ML estimates for known or invented materials

ML-r²SCAN+rVV10 with HSE06 band edges run on Pm-3m VIr3(111) on Fm-3m PbSe(111) (remark: this method failed a lab check) finished: electron injection barrier = -0.26 eV
ML-r2SCAN run on SiO2/HfO2 (amorphous, oxide dipole layer with La/Sc = 75/25) (remark: a learned potential made the glass; this method failed a lab check; the HfO2 is largely crystalline) finished: Vth shift = -0.540 V
ML-r2SCAN run on AgCd2GaSe4 in Pmn2_1, Ag_Cd–Cd_Ag double antisite, charge: 0 finished: energy cost of swapping two nearby atoms = 0.25 eV
ML-r²SCAN+rVV10 with HSE06 band edges run on LiF(100) [Fm-3m] on Te3SeO8(001) [P-1] finished: valence-band edge of the film above that of the substrate = -2.40 eV
ML-r²SCAN+U run on Sc6Tl4V12O37 in I422, (110) surface finished: ionisation energy = 5.00 eV
ML-r2SCAN run on CaRuF6 in P-1 (remark: without LO-TO splitting) finished: highest-frequency Γ mode without LO–TO splitting = 631 cm^-1
ML-r2SCAN run on film of largely disordered Ru3Pb on a-HfO2, with 7 interfacial O atoms per nm² (remark: a learned potential made the glass; this method failed a lab check) finished: metal gate effective work function = 5.32 eV
ML-r2SCAN run on SiO2/HfO2 (amorphous, oxide dipole layer with Ta/Al = 75/25) (remark: a learned potential made the glass; this method failed a lab check; the HfO2 is largely crystalline) finished: Vth shift = -0.032 V